Estimated by a model fitted to DFT

compound, functional, remark, W_sep [J m-2]
Pm-3m BaMoO3(111)/P6/mmm YSi2(10-10), ML-estimated r²SCAN+rVV10, -, 2.55
ScPO4(100) with a TiN(001) overlayer, ML-estimated r²SCAN+rVV10, this method failed a lab check: a work of adhesion's change between two substrates, 0.8
P63/mmc TiSe(10-10)/Cmcm SrSn(010), ML-estimated r²SCAN+rVV10, -, 0.6
La2SiO5(−101) with a Hf(0001) overlayer, ML-estimated r²SCAN+rVV10, this method failed a lab check: a work of adhesion's change between two substrates, 1.58
Fd-3m LuIr2(110)/Pm-3m YbHg(110), ML-estimated r²SCAN+rVV10, -, 3.12
Pm-3m TaIr3(111)/P-62m Pd2Si(0001), ML-estimated r²SCAN+rVV10, -, 4.01
I4/mmm NbPd3(001)/Fm-3m NbN(100), ML-estimated r²SCAN+rVV10, -, 3.06
rutile-structured GeO2(100) with a Co(0001) overlayer, ML-estimated r²SCAN+rVV10, this method failed a lab check: a work of adhesion's change between two substrates, 1.35
Im-3m Li(110)/P42/mnm SnO2(100), ML-estimated r²SCAN+rVV10, this method failed a lab check: work of separation, 2.96
I4/mcm Ta5Ge3(101)/R-3m Ba3As2O8(0001), ML-estimated r²SCAN+rVV10, this method failed a lab check: work of separation, 1.02
Fm-3m HfN(100)/Fd-3m TiW(111) [bcc (111)], ML-estimated r²SCAN+rVV10, -, 3.63
Pnma SrRuO3(100) on F-43m GaAs(100), ML-estimated r²SCAN+rVV10, this method failed a lab check: work of separation, 1.78
MgB-terminated MgB2(10−14) with a CuZn(110) overlayer, ML-estimated r²SCAN+rVV10, "this method has passed no lab check, and failed one on pairs that react", 2.25
CoAl(110) on Ta2C(01−12) (anti-CdI2 structure), ML-estimated r²SCAN+rVV10, "this method has passed no lab check, and failed one on pairs that react", 3.57
Pm-3m RbAu(100)/C2/m Al2O3(100), ML-estimated r²SCAN+rVV10, -, 0.44
Pm-3m TbMg(110)/P4/nmm BiOF(001), ML-estimated r²SCAN+rVV10, this method failed a lab check: work of separation, 2.69
Pm-3n V3Si(110)/Pnma Cr3C(010), ML-estimated r²SCAN+rVV10, -, 5.89
CaWO4(112) with a Ta(110) overlayer, ML-estimated r²SCAN+rVV10, this method failed a lab check: a work of adhesion's change between two substrates, 1.8
Pnma SrRuO3(010)/F-43m LiZnP(110), ML-estimated r²SCAN+rVV10, this method failed a lab check: work of separation, 1.71
Pm-3m FeRh(110) on Fd-3m ScNi2(110), ML-estimated r²SCAN+rVV10, -, 4.05
Fd-3m LiZn(100) on Fd-3m ZnGa2O4(100), ML-estimated r²SCAN+rVV10, this method failed a lab check: work of separation, 2.59
MgWO4(010) with a Sr(001) overlayer, ML-estimated r²SCAN+rVV10, this method failed a lab check: a work of adhesion's change between two substrates, 0.88
P4/mmm TiAl(101) on R-3 CaPtF6(01-12), ML-estimated r²SCAN+rVV10, this method failed a lab check: work of separation, 3.91
Fd-3m YIr2(111)/Fm-3m LuS(100), ML-estimated r²SCAN+rVV10, -, 2.35